Properties predicted by machine learning for real and hypothetical materials (not simulated directly).

Within ML-r²SCAN and r²SCAN+rVV10, Br1 Ga4 Se3 [P-43m] is found to have an electronic part of the relative permittivity (εel) of 6.45.